Rough figures, taken from calculations and perturbed at random.

For Bi in place of Ge or Si at the interface of Si0.5Ge0.5 on Si(111) (1.95×10¹⁴ per cm²) (remark: the alloy is an ordered stand-in), we find the approximate HSE06 hybrid DFT segregation energy (from the interior of Si) to be 0.0 eV.
The predicted segregation energy (from the interior of Ge) for interstitial bromine at the interface of germanium grown on (110)-oriented silicon (sheet concentration of 0.8×10¹⁴ atoms/cm²) (remark: another sort of site lies lower), using approximate r2SCAN meta-GGA, is about -0.1 eV.
Next is silicon sitting on gallium or indium sites where the In0.5Ga0.5P layer meets the underlying GaAs(001) (sheet concentration of 0.78×10¹⁴ atoms/cm²), where approximate r2SCAN meta-GGA puts the segregation energy (from the interior of In0.5Ga0.5P) at about -0.01 eV.
If you need the segregation energy (from the interior of In0.5Ga0.5P) for Si substituting for Al, Ga or In at the In0.5Al0.5P/In0.5Ga0.5P(001) interface (sheet concentration of 0.78×10¹⁴ atoms/cm²), approximate r2SCAN meta-GGA gives about 0.02 eV.
Within the approximate HSE06 hybrid DFT approximation, the segregation energy (from the interior of Si0.25Ge0.75) for S_Ge or S_Si at the Ge/Si0.25Ge0.75(001) heterointerface (sheet concentration of 1.59×10¹⁴ atoms/cm²) (remark: the alloy is an ordered stand-in) takes the value 0.02 eV.
Applied to N in place of As at the interface of AlAs on GaAs(001) (0.78×10¹⁴ per cm²), approximate r2SCAN meta-GGA gives the segregation energy (from the interior of GaAs) as about -1.29 eV.
If you need the segregation energy (from the interior of Ge) for the Ge/Si(111) heterostructure with an interfacial Ge or Si atom replaced by Ga (sheet concentration of 1.95×10¹⁴ atoms/cm²), approximate r2SCAN meta-GGA gives about 0.03 eV.
At the approximate HSE06 hybrid DFT level, the segregation energy (from the interior of Ge) for the Cl interstitial at the interface between the Ge layer and the underlying Si0.25Ge0.75(001) (sheet concentration of 1.59×10¹⁴ atoms/cm²) (remark: another sort of site lies lower; the alloy is an ordered stand-in) is about -0.19 eV.
The approximate r2SCAN meta-GGA value of the segregation energy (from the interior of Ge) for Al in place of Ge or Si at the interface of Si0.5Ge0.5 on Ge(001) (0.78×10¹⁴ per cm²) (remark: the alloy is an ordered stand-in) is about 0.1 eV.
According to approximate r2SCAN meta-GGA, the segregation energy (from the interior of Si) for Se_Ge or Se_Si at the Si0.75Ge0.25/Si(110) interface (sheet concentration of 1.19×10¹⁴ atoms/cm²) (remark: the alloy is an ordered stand-in) equals -0.01 eV.
Approximate HSE06 hybrid DFT | the Al0.25Ga0.75N/GaN(0001) heterostructure with an interfacial N atom replaced by Se (sheet concentration of 2.85×10¹⁴ atoms/cm²) | segregation energy (from the interior of GaN) | 0.10 eV
For the In0.25Ga0.75N/GaN(0001) heterostructure with an interfacial N atom replaced by P (sheet concentration of 0.71×10¹⁴ atoms/cm²), the segregation energy (from the interior of GaN) expected from approximate r2SCAN meta-GGA is about -0.50 eV.
In this work, the segregation energy (from the interior of Ge) for the Cu interstitial at the interface between the Ge layer and the underlying Si0.25Ge0.75(001) (sheet concentration of 1.59×10¹⁴ atoms/cm²) (remark: another sort of site lies lower; the alloy is an ordered stand-in) at the approximate r2SCAN meta-GGA level is -0.2 eV.
Method: approximate r2SCAN meta-GGA; property: segregation energy (from the interior of Si0.25Ge0.75); structure: As_Ge or As_Si at the Ge/Si0.25Ge0.75(001) heterointerface (sheet concentration of 0.79×10¹⁴ atoms/cm²) (remark: the alloy is an ordered stand-in); value: 0.05 eV.
For a system consisting of Cl as an interstitial at the interface of Si0.5Ge0.5 on Ge(001) (0.78×10¹⁴ per cm²) (remark: the alloy is an ordered stand-in), the approximate r2SCAN meta-GGA segregation energy (from the interior of Ge) is -0.2 eV.
The approximate HSE06 hybrid DFT prediction for the segregation energy (from the interior of GaN) of In in place of Al or Ga at the interface of Al0.25Ga0.75N on GaN(0001) (2.85×10¹⁴ per cm²) is -0.12 eV.
Approximate r2SCAN meta-GGA predicts the segregation energy (from the interior of Ge) for Zn_Ge or Zn_Si at the Ge/Si0.25Ge0.75(001) heterointerface (sheet concentration of 1.59×10¹⁴ atoms/cm²) (remark: the alloy is an ordered stand-in) to be about 0.05 eV.
